SnSi$_{23}$ (tin silicide) in P2$_1$, No. 4, temperature: 300; ML-r2SCAN meta-GGA; isotopically pure average lattice thermal conductivity at 300 K (r2SCAN, BTE): 19.2 W/(m·K)
InTbSiO5 in C2/c, at 300 K; ML-r2SCAN meta-GGA; κ$_{lat}$ without phonon-isotope scattering: 3.8 W/(m·K)
Sr$_3$WN$_4$ (strontium tungsten nitride) in Pmn2$_1$, No. 31, at 300 K; ML-r2SCAN meta-GGA; κ$_{lat}$ without phonon-isotope scattering: 5.5 W/(m·K)
EuGaO$_6$Te in P312, No. 149, temperature: 300; ML-r2SCAN meta-GGA; isotopically pure average lattice thermal conductivity at 300 K (r2SCAN, BTE): 8.2 W/(m·K)
LiSbO3 in R-3; ML-r2SCAN meta-GGA; isotopically pure average lattice thermal conductivity at 300 K (r2SCAN, BTE): 8.0 W/(m·K)
PdS$_6$Sb$_2$ in C2/m, No. 12, at 300 K; ML-r²SCAN+rVV10; κ$_{lat}$ without phonon-isotope scattering: 11.8 W/(m·K)
Ca2CdTe3 in Pnma; ML-r²SCAN+rVV10; isotopically pure average lattice thermal conductivity at 300 K (r2SCAN, BTE): 0.78 W/(m·K)
Sn2CsFrSe3 in C2; ML-r²SCAN+rVV10; isotopically pure average lattice thermal conductivity at 300 K (r2SCAN, BTE): 0.311 W/(m·K)